Machine-learning estimates, not calculations

At the ML-predicted r2SCAN+rVV10 level, Rh(100) [Fm-3m] on a ScAs(100) [Fm-3m] substrate shows a W_sep of 3.83 J/m².